Estimated by a model fitted to DFT

formula; space group; system; method; remark; result
alpha-Al2O3; R-3c; first-neighbour pair formed by the Cd-on-Al substitution and Fe substituting for Al; surrogate HSE06; shallow levels aren't counted; ε(+2/+1) − E_V 0.19 eV
monoclinic HfO2; P21/c; 1NN complex of an extra F atom between lattice sites with substitutional Mo on the Hf site; ML-estimated HSE06; -; pair binding energy at total charge -1 0.07 eV
diamond cubic Si; -; complex of Ag in place of one Si atom and an extra, interstitial Fe atom; surrogate HSE06; -; complex binding energy with E_F at the valence band's top 0.71 eV
4H-SiC; -; Ag on Si's site next to a vacancy of C; ML-estimated HSE06; -; pair binding energy (Ag_Si(-2) + v_C(+1) → Ag_Si–v_C(-1)) 4.56 eV
zinc-blende GaAs; F-43m; Y_Ga-Na_i pair; ML-estimated HSE06; -; fixed-charge binding energy (q = +1) 0.11 eV
beta-Ga2O3; C2/m; Li at a site normally held by Ga with As at a site normally held by O as its nearest neighbour; ML-HSE06; shallow levels aren't counted; +3/+1 thermodynamic level (from VBM) 2.38 eV
CuAu-I ordered InGaAs2; P-4m2; Hf_Ga substitution next to Nb at an In site, an ordered alloy; ML-predicted HSE06; shallow levels aren't counted; E(+3/+1) − E_VBM 0.01 eV
monoclinic ZrO2; -; O at an interstitial site in the first coordination shell of substitutional Sc on the Zr site; ML-predicted HSE06; -; binding energy associated with Sc_Zr(-1) + O_i(0) → Sc_Zr–O_i(-1) 0.18 eV